Machine-learning estimates, not calculations

{"compound": "Bi(01-15) (R-3m)/InSe(0001) (R3m)", "method": "ML-estimated r²SCAN+rVV10", "remark": "this method failed a lab check: work of separation", "ideal work of separation [J m-2]": 0.22}
{"compound": "ScSi(010) (Cmcm)/Ga₂AsP(100) (P-4m2) [zincblende (110)]", "method": "ML-estimated r²SCAN+rVV10", "remark": "this method failed a lab check: work of separation", "ideal work of separation [J m-2]": 1.65}
{"compound": "ScGe(111) (Cmcm)/TiSe(10-10) (P6₃/mmc)", "method": "ML-estimated r²SCAN+rVV10", "ideal work of separation [J m-2]": 1.06}
{"compound": "B(10-11) (R-3m)/PbTiO₃(100) (P4mm)", "method": "ML-estimated r²SCAN+rVV10", "ideal work of separation [J m-2]": 2.36}
{"compound": "Au(111) (Fm-3m)/NbIr(110) (P4/mmm)", "method": "ML-estimated r²SCAN+rVV10", "ideal work of separation [J m-2]": 3.5}
{"compound": "P213 PdGa(111) on P3121 Te(10-10)", "method": "ML-estimated r²SCAN+rVV10", "remark": "this method failed a lab check: work of separation", "ideal work of separation [J m-2]": 1.53}
{"compound": "RuO₂(110) (P4₂/mnm)/LuMg(111) (Pm-3m)", "method": "ML-estimated r²SCAN+rVV10", "ideal work of separation [J m-2]": 5.26}
{"compound": "Pb(001)/Si₂N₂O(110) interface", "method": "ML-estimated r²SCAN+rVV10", "remark": "this method failed its lab check", "ideal work of separation [J m-2]": 0.82}
{"compound": "NbSi₂(0001) (P6₂22)/PdF₄(010) (Fdd2)", "method": "ML-estimated r²SCAN+rVV10", "remark": "this method failed a lab check: work of separation", "ideal work of separation [J m-2]": 5.15}
{"compound": "PdGe(101) (Pnma)/ZrB₂(11-20) (P6/mmm)", "method": "ML-estimated r²SCAN+rVV10", "ideal work of separation [J m-2]": 3.13}
{"compound": "RbNdO₂(10-14) (R-3m)/Cu₂SnS₃(010) (Cc)", "method": "ML-estimated r²SCAN+rVV10", "ideal work of separation [J m-2]": 1}
{"compound": "Pmmn TaNi3(001) on I4/mcm Ta2Ni(110)", "method": "ML-estimated r²SCAN+rVV10", "ideal work of separation [J m-2]": 5.52}
{"compound": "NbB(111) (Cmcm)/TaIrTe₄(001) (Pmn2₁)", "method": "ML-estimated r²SCAN+rVV10", "ideal work of separation [J m-2]": 1.21}
{"compound": "ZrNi₃(10-10) (P6₃/mmc)/Cr₅B₃(001) (I4/mcm)", "method": "ML-estimated r²SCAN+rVV10", "ideal work of separation [J m-2]": 5.14}
{"compound": "Ru₄Si₃(001) (Pnma)/YCo₅(10-10) (P6/mmm)", "method": "ML-estimated r²SCAN+rVV10", "ideal work of separation [J m-2]": 4.5}
{"compound": "Ga₂Te₅(121) (I4/m)/ZnAl₂Te₄(100) (I-4)", "method": "ML-estimated r²SCAN+rVV10", "ideal work of separation [J m-2]": 0.39}
{"compound": "NbC(100) (Fm-3m)/Ti₄O₅(101) (I4/m)", "method": "ML-estimated r²SCAN+rVV10", "ideal work of separation [J m-2]": 3.23}
{"compound": "Na(110) on SrO(001) (rock salt structure)", "method": "ML-estimated r²SCAN+rVV10", "remark": "this method failed a lab check: a work of adhesion's change between two substrates", "ideal work of separation [J m-2]": 0.37}
{"compound": "NiAl(110) (Pm-3m)/Mg₂GeO₄(110) (Fd-3m)", "method": "ML-estimated r²SCAN+rVV10", "remark": "this method failed a lab check: work of separation", "ideal work of separation [J m-2]": 1.83}
{"compound": "Nb₄O₅(101) (P4₂/nmc)/AlInN₂(110) (Pmc2₁) [wurtzite (10-10)]", "method": "ML-estimated r²SCAN+rVV10", "remark": "this method failed a lab check: work of separation", "ideal work of separation [J m-2]": 2.22}
{"compound": "TaNi₃(100) (Pmmn)/SiO₂(01-11) (P3₂21)", "method": "ML-estimated r²SCAN+rVV10", "remark": "this method failed a lab check: work of separation", "ideal work of separation [J m-2]": 2.26}
{"compound": "DyH₂(110) (Fm-3m)/ZnSnF₆(01-12) (R-3)", "method": "ML-estimated r²SCAN+rVV10", "remark": "this method failed a lab check: work of separation", "ideal work of separation [J m-2]": 2.91}
{"compound": "Ir(110) (Fm-3m)/Sr₃SnO(100) (Pm-3m)", "method": "ML-estimated r²SCAN+rVV10", "ideal work of separation [J m-2]": 2.98}
{"compound": "P-3m1 Co2AlSi2(0001) on Fm-3m LaMg3(111)", "method": "ML-estimated r²SCAN+rVV10", "ideal work of separation [J m-2]": 3.04}
{"compound": "Ta₄AlC₃(0001) (P6₃/mmc)/NbGa₃(001) (I4/mmm)", "method": "ML-estimated r²SCAN+rVV10", "ideal work of separation [J m-2]": 4.5}
{"compound": "ZrRh₃(100) (Pm-3m)/Pd₂₀Te₇(11-20) (R-3)", "method": "ML-estimated r²SCAN+rVV10", "ideal work of separation [J m-2]": 3.48}
{"compound": "Co₂MnSi(110) (Fm-3m)/Gd₂BiO₂(001) (I4/mmm)", "method": "ML-estimated r²SCAN+rVV10", "ideal work of separation [J m-2]": 2.7}
{"compound": "I4/mcm Hf2Ge(112) on P63/mmc V2AlC(0001)", "method": "ML-estimated r²SCAN+rVV10", "ideal work of separation [J m-2]": 4.12}
{"compound": "CaMg₂Bi₂(0001) (P-3m1)/BiTaO₄(010) (Pnna)", "method": "ML-estimated r²SCAN+rVV10", "ideal work of separation [J m-2]": 1.13}
{"compound": "I41md TaP(103) on C2/c MgGeO3(110)", "method": "ML-estimated r²SCAN+rVV10", "remark": "this method failed a lab check: work of separation", "ideal work of separation [J m-2]": 0.62}
{"compound": "I-42m V3S(110) on F-43m DyNiSb(100)", "method": "ML-estimated r²SCAN+rVV10", "remark": "this method failed a lab check: work of separation", "ideal work of separation [J m-2]": 2.48}
{"compound": "Ca(111) (Fm-3m)/La₂O₂S(0001) (P-3m1)", "method": "ML-estimated r²SCAN+rVV10", "remark": "this method failed a lab check: work of separation", "ideal work of separation [J m-2]": 1.3}